At the ML-r²SCAN+U level, orthorhombic CaW2O7 (Cmc21) shows an electronic permittivity of 4.81.

At the ML-HSE06 level, tetragonal HfFe4Te7O22 (I-42m) shows an electronic permittivity of 4.70.

According to ML-r²SCAN+U and HSE06, rhombohedral SrFe3(RuO3)4 (R3) has an electronic permittivity of 9.6.

According to ML-r²SCAN, Sr8Be2GeSi5Sc4O28 (P1) has an electronic permittivity of 3.31.

At the ML-HSE06 level, rhombohedral KLaSe2 (R-3m) shows an electronic permittivity of 4.77.

According to ML-r²SCAN, Cd3Ga2S6 (P21) has an electronic permittivity by r2SCAN of 5.29.

At the ML-r²SCAN level, trigonal sodium lutetium tetrafluoride (NaLuF4) (P-3) shows an electronic permittivity by r2SCAN of 2.25.

At the ML-HSE06, on the structure from r²SCAN+U level, CaGe(CO3)2 (P63/m) shows an electronic permittivity of 2.84.

According to ML-r²SCAN and PBEsol+U, triclinic FeZr4O9 (P1) has an electronic permittivity of 5.33.

At the ML-r²SCAN level, NaH18C16NO8 (Ima2) shows an electronic permittivity by r2SCAN of 2.73.

According to ML-HSE06, rhombohedral HgCdSeS (R3m) has an electronic permittivity of 7.50.

According to ML-HSE06, tetragonal Zn2CuO2F2 (I4/mmm) has an electronic permittivity of 3.43.

According to ML-r²SCAN and r²SCAN+rVV10, rhombohedral Bi2Te2S (R-3m) has an electronic permittivity of 18.4.

At the ML-HSE06 level, monoclinic EuH2P2O7 (C2/c) shows an electronic permittivity of 2.51.

According to ML-r²SCAN and r²SCAN+rVV10, BaGa2Te4 (Cccm) has an electronic permittivity of 7.48.

At the ML-HSE06 level, orthorhombic SrCa7H16 (Pnma) shows an electronic permittivity of 3.80.